Values estimated by a neural network for possibly hypothetical materials (not calculations):

La<sub>7</sub>YGa<sub>4</sub>Ir<sub>4</sub>Ru<sub>4</sub> (Pmmm) by ML-r²SCAN => elastic stiffness C44 28.4 GPa
Zr<sub>2</sub>Mg<sub>3</sub>C<sub>4</sub> (zirconium magnesium carbide) (P-3m1) by ML-r²SCAN => elastic stiffness C44 57.9 GPa
PdGeCl<sub>6</sub> (P-31c) by ML-r²SCAN => elastic stiffness C44 10.1 GPa
BaH<sub>4</sub>C<sub>4</sub>O<sub>4</sub> (C2) by ML-r²SCAN => elastic stiffness C44 14.5 GPa
intermetallic Tb<sub>4</sub>Zr<sub>24</sub>Be<sub>3</sub>Pd (Pm) by ML-r²SCAN => elastic stiffness C44 38.7 GPa
intermetallic SrNi<sub>4</sub>Sn<sub>12</sub> (Im-3) by ML-r²SCAN => elastic stiffness C44 18.6 GPa
Ti<sub>2</sub>Pd<sub>2</sub>Cu<sub>2</sub>GaNb (P-4m2) by ML-r²SCAN => elastic stiffness C44 79.9 GPa
Rb2MoBr6 (Fm-3m) by ML-r2SCAN+U+rVV10 => elastic stiffness C44 8.0 GPa
RbAu4Sn2 (I4/mcm) by ML-r²SCAN => elastic stiffness C44 20.5 GPa
hexagonal Sc₃PbN₂ (No. 194) by ML-r²SCAN => elastic stiffness C44 82.0 GPa
SrZrMoO<sub>6</sub> (strontium zirconium molybdenum oxide) (P-31c) by ML-r²SCAN => elastic stiffness C44 38.9 GPa
intermetallic ScLiIn (P-62m) by ML-r²SCAN => elastic stiffness C44 52.3 GPa
NaSrInF<sub>6</sub> (sodium strontium indium fluoride) (P2<sub>1</sub>/c) by ML-r2SCAN+U => elastic stiffness C44 25.4 GPa
CaFeS<sub>2</sub>O<sub>7</sub> (P-1) by ML-r2SCAN+U => elastic stiffness C44 30.3 GPa
intermetallic La<sub>3</sub>Tl<sub>2</sub>Ag (P4/mmm) by ML-r²SCAN => elastic stiffness C44 27.1 GPa
La5CoBi3 (P63/mcm) by ML-r²SCAN => elastic stiffness C44 25.8 GPa
MgZr<sub>3</sub>Pb<sub>4</sub>O<sub>3</sub> (magnesium zirconium lead oxide) (P6<sub>3</sub>/mcm) by ML-r2SCAN+rVV10 => elastic stiffness C44 7.8 GPa
intermetallic AgGaAl<sub>14</sub> (Amm2) by ML-r²SCAN => elastic stiffness C44 34.5 GPa
CeRuPO (P4/nmm) by ML-r²SCAN => elastic stiffness C44 46.3 GPa
GdFe<sub>4</sub>O<sub>8</sub> (gadolinium iron oxide) (C2/m) by ML-r2SCAN+U => elastic stiffness C44 47.0 GPa
intermetallic TaNiAu (Imm2) by ML-r²SCAN => elastic stiffness C44 103.1 GPa
intermetallic TiTa<sub>2</sub>Nb<sub>5</sub> (I4/mmm) by ML-r²SCAN => elastic stiffness C44 27.1 GPa
Pr<sub>3</sub>CAt<sub>5</sub> (P-1) by ML-r2SCAN+rVV10 => elastic stiffness C44 10.2 GPa
K<sub>3</sub>Gd<sub>3</sub>Ga<sub>2</sub>Bi<sub>2</sub>Pd<sub>3</sub> (P3m1) by ML-r2SCAN+rVV10 => elastic stiffness C44 12.3 GPa